Note: every value here is a machine-learned estimate of the named method's result; none was calculated or measured. Some random noise has been added.

When the Zr-Cl pair (Zr$_{\mathrm{i}}$–Cl$_{\mathrm{As}}$) in CuAu-I ordered InGaAs$_2$ (P$\bar{4}$m2, an ordered alloy) is treated with surrogate HSE06 hybrid DFT, the binding energy (positive if they attract) (between neutral defects) is 0.8 eV.
The surrogate HSE06 hybrid DFT value of the defect-pair binding energy for ML MoS₂ containing Cu on the Mo sublattice and one W atom adsorbed on the sheet as nearest neighbours (remark: all defects neutral) is 5.4 eV.
The surrogate HSE06 hybrid DFT value of the binding energy (positive if they attract) (between neutral defects) for the complex formed by a beryllium dopant on a silicon site and a carbon dopant on a silicon site in β-silicon nitride is 0.5 eV.
If you need the binding energy (neutral defects, positive means attraction) for a nearest-neighbor Ba_Ge–S_O pair in quartz-type germania, surrogate HSE06 hybrid DFT gives 2.36 eV.
Estimated pairing energy (energy released on pairing) for neutral defects for W on La's site next to interstitial N in hexagonal La2O3 (P-3m1) (surrogate HSE06 hybrid DFT): 3.0 eV.
